| formula | space group | system | functional | remark | result |
|---|---|---|---|---|---|
| C12H18MoS6 | P-1, #2 | neutral S vacancy defect, S-rich | ML-r2SCAN+rVV10 | - | defect formation energy 0.77 eV |
| ordered Ba2Na0.5Li0.5O2F | Fmm2, #42 | at 300 K | ML-r2SCAN+rVV10 | - | isotopically pure lattice thermal conductivity 1.59 W/(m K) |
| CaMg14ZnO16 | P1, #1 | - | ML-r²SCAN | - | mean linear thermal expansion at 300 K 10.9 ppm/K |
| Ag4Al5 | Cm | (010) surface | ML-r²SCAN | - | work function 4.40 eV |
| O4PtCu | I422 | - | ML-r²SCAN | - | plasma frequency 1.64 eV |
| NaTa2NbO8 | I4cm, #108 | native O interstitial, in the growth that favours it most | ML-r2SCAN with HSE06 band edges | further charges may be stable | formation energy with Fermi level in mid gap 2.17 eV |
| AcSeF | P6_3/mmc, #194 | interchange of one F atom and one Se atom, charge: 0 | ML-r²SCAN | - | energy to exchange two nearby atoms 3.02 eV |
| Pd3As2Se8 | I4/m, #87 | - | ML-r2SCAN+rVV10 | - | hole mass 1.12 m_e |
| Ba2CeBe2As4 | C2/m, #12 | neutral As vacancy defect, As-rich | ML-r²SCAN | - | defect formation energy 2.54 eV |
| AcInTeO6 | P-31c, #163 | - | ML-HSE06 | - | predicted band gap 4.56 eV |
| KNi34Zn23GaGe5 | Cmmm, #65 | - | ML-r²SCAN | - | predicted band gap 0.00 eV |
| HgNi6O7 | P-3m1, #164 | - | ML-r2SCAN+U | - | hole mass 1.78 m_e |